Machine-learning estimates, not calculations

| Crystal | Symmetry | System | Theory | Remark | Result |
|---|---|---|---|---|---|
| 4H-SiC | - | chromium–germanium complex (Cr_i–Ge_C) | ML-predicted HSE06 | shallow levels aren't counted | charge-state transition level (+1/0) referenced to the VBM 2.46 eV |
| α-Ge | - | oxygen–gallium complex (O_Ge–Ga_Ge) | surrogate HSE06 | - | binding energy for neutral defects (positive = bound) 1.3 eV |
| bixbyite In2O3 | Ia-3 | carbon–silver complex (C_O–Ag_In) | ML-HSE06 | - | binding energy for Ag_In^-2 + C_O^+4 → (Ag_In-C_O)^+2 (positive = bound) 3.8 eV |
| hexagonal La2O3 | - | lithium–strontium complex (Li_i–Sr_La) | estimated HSE06 | - | binding energy for Fermi energy at mid-gap (positive = bound) 0.26 eV |
| diamond cubic Si | - | palladium–bismuth complex (Pd_Si–Bi_Si) | estimated HSE06 | - | binding energy for neutral defects (positive = bound) 0.82 eV |
| monoclinic HfO2 | P21/c | Al on Hf's site next to interstitial O | ML-HSE06 | - | binding energy for Al_Hf^-1 + O_i^-2 → (Al_Hf-O_i)^-3 (positive = bound) 0.03 eV |
| θ-Al2O3 | - | carbon hopping between interstitial positions, net charge 0 | ML-predicted r2SCAN | - | migration barrier 1.55 eV |
| wurtzite GaN | - | phosphorus–lutetium complex (P_N–Lu_Ga) | surrogate HSE06 | shallow levels aren't counted | charge-state transition level (+4/+1) referenced to the VBM 0.11 eV |
| fluorite-type CaF2 | - | tin hopping between interstitial positions, net charge +4 | ML-r2SCAN | - | migration barrier 2.7 eV |
| zinc-blende BN | - | chlorine–indium complex (Cl_i–In_B) | ML-predicted HSE06 | - | binding energy for In_B^0 + Cl_i^+1 → (In_B-Cl_i)^+1 (positive = bound) 0.38 eV |
| zinc-blende SiGe | F-43m | vacancy–aluminum complex (Va_Si–Al_Si), an ordered alloy | ML-HSE06 | - | binding energy for Fermi energy at the valence band edge (positive = bound) 0.55 eV |
| 2H-MoS2 | - | copper–cobalt complex (Cu_i–Co_i) | ML-predicted HSE06 | - | binding energy for neutral defects (positive = bound) 0.65 eV |
| tetragonal SnO | - | diffusion of the C_O-Va_O complex, doubly positive | surrogate r2SCAN | - | migration barrier 1.37 eV |
| quartz (SiO2) | P3_221 | calcium–arsenic complex (Ca_Si–As_Si) | ML-predicted HSE06 | - | binding energy for Fermi energy at the valence band edge (positive = bound) 0.19 eV |
| monoclinic Ga2O3 | - | sulfur–arsenic complex (S_O–As_O) | ML-predicted HSE06 | shallow levels aren't counted | charge-state transition level (+5/+3) referenced to the VBM 1.05 eV |
| rhombohedral LaAlO3 | - | rhenium–hafnium complex (Re_La–Hf_La) | ML-predicted HSE06 | - | binding energy for neutral defects (positive = bound) 0.96 eV |
| orthorhombic YF3 | - | arsenic hopping between interstitial positions, singly positive | ML-estimated r2SCAN | - | migration barrier 0.84 eV |
| beta-Si3N4 | P63/m | interstitial Fe next to interstitial O | estimated HSE06 | shallow levels aren't counted | charge-state transition level (+2/+1) under the CBM 5.24 eV |
| HfZrO4 | Pc | carbon–fluorine complex (C_i–F_O), an ordered alloy | ML-HSE06 | shallow levels aren't counted | charge-state transition level (+3/+2) referenced to the VBM 2.85 eV |
| monoclinic ZrO2 | P21/c | P on Zr's site next to Ti on Zr's site | ML-HSE06 | shallow levels aren't counted | charge-state transition level (+4/+3) referenced to the VBM 0.08 eV |
| InGaZnO4 | P2/m | silicon–nitrogen complex (Si_In–N_O), an ordered alloy | ML-predicted HSE06 | shallow levels aren't counted | charge-state transition level (+3/+1) under the CBM 2 eV |
| zinc-blende ZnSe | - | hafnium hopping between interstitial positions, triply positive | ML-estimated r2SCAN | - | migration barrier 1.46 eV |
| zinc-blende ZnTe | - | antimony hopping between interstitial positions, singly negative | surrogate r2SCAN | - | migration barrier 0.68 eV |
| wurtzite AlN | P63mc | P on Al's site next to interstitial C | ML-HSE06 | - | binding energy for Fermi energy at mid-gap (positive = bound) 2.1 eV |
| zinc-blende GaAs | F-43m | Si on Ga's site next to interstitial Cu | surrogate HSE06 | - | binding energy for Si_Ga^+1 + Cu_i^-1 → (Si_Ga-Cu_i)^0 (positive = bound) 0.71 eV |
| wurtzite ZnO | - | cobalt–strontium complex (Co_i–Sr_Zn) | ML-predicted HSE06 | - | binding energy for Fermi energy at mid-gap (positive = bound) 0.04 eV |
| zinc-blende InP | F-43m | Ca on In's site next to a vacancy of In | ML-predicted HSE06 | - | binding energy for Ca_In^-1 + Va_In^0 → (Ca_In-Va_In)^-1 (positive = bound) 0.52 eV |
| zinc-blende AlAs | F-43m | vacancy of Al next to interstitial N | ML-predicted HSE06 | - | binding energy for Va_Al^-1 + N_i^-1 → (Va_Al-N_i)^-2 (positive = bound) 1.23 eV |
| C | Fd-3m | cobalt–sulfur complex (Co_i–S_C) | surrogate HSE06 | - | binding energy for neutral defects (positive = bound) 2.08 eV |
| anatase TiO2 | I4_1/amd | vacancy–germanium complex (Va_O–Ge_Ti) | ML-predicted HSE06 | - | binding energy for Ge_Ti^0 + Va_O^+2 → (Ge_Ti-Va_O)^+2 (positive = bound) 0.21 eV |
| alpha-quartz GeO2 | - | nickel–vacancy complex (Ni_i–Va_Ge) | ML-predicted HSE06 | shallow levels aren't counted | charge-state transition level (0/-1) referenced to the VBM 3.49 eV |